Surrogate-model predictions

Im-3m V(100) on P63/mmc YCuO2(10-10) | ML-predicted r2SCAN+rVV10 (remark: this method failed a lab check: work of separation) | work of separation 2 J/m²
Immm LiC(101) on Im-3 IrSb3(110) | ML-predicted r2SCAN+rVV10 | work of separation 0.8 J/m²
hexagonal Ti2AlC (0001) deposited on hexagonal YSF (10-10) | ML-predicted r2SCAN+rVV10 (remark: this method failed a lab check: work of separation) | work of separation 1.7 J/m²
Fm-3m Co2FeAl(110) on P21/m MoTe2(001) | ML-predicted r2SCAN+rVV10 | work of separation 1.3 J/m²
Ti-ended PbTiO3 (100) (tetragonal perovskite type)/Al (001) interface | ML-predicted r2SCAN+rVV10 (remark: this method failed a lab check: a work of adhesion's change between two substrates) | work of separation 1.3 J/m²